Properties predicted by machine learning for known or invented materials (not first-principles results)

With ML-r²SCAN, we obtain for melt-quenched amorphous Si20.4Ta11.8Sc3.6O41.8N22.5 (remark: a learned potential made the glass) a formation energy of -2.24 eV/atom.
Calculations on amorphous Te59Y31Ta10 oxynitride with 35% N with ML-r²SCAN (remark: a learned potential made the glass) yield a formation energy of -1.70 eV/atom.
With ML-r²SCAN, we obtain for melt-quenched amorphous Si19.3Al18.1Y1.2O49.1N12.3 (remark: a learned potential made the glass) a formation energy of -2.60 eV/atom.
Calculations on melt-quenched amorphous germanium-arsenic-antimony-selenium (11 at.% Ge, 26 at.% As, 10 at.% Sb and 53 at.% Se) with ML-r2SCAN+D3 (remark: a learned potential made the glass) yield a formation energy of -0.08 eV/atom.
Calculations on melt-quenched amorphous Y14.8Si13.2La10Ta2O43.3N16.8 with ML-r²SCAN (remark: a learned potential made the glass) yield a formation energy of -2.89 eV/atom.
With ML-r²SCAN, we obtain for melt-quenched amorphous Si-Y-Al-Ti-O (cation ratio Si:Y:Al:Ti = 60:25:10:5) (remark: a learned potential made the glass) a formation energy of -3.17 eV/atom.
With ML-r²SCAN, we obtain for melt-quenched amorphous Si33.5Sc1O59.6N5.9 (remark: a learned potential made the glass) a formation energy of -2.73 eV/atom.
With ML-r2SCAN+D3, we obtain for melt-quenched amorphous silicon-antimony-selenium (15 at.% Si, 22 at.% Sb and 63 at.% Se) (remark: a learned potential made the glass) a formation energy of -0.30 eV/atom.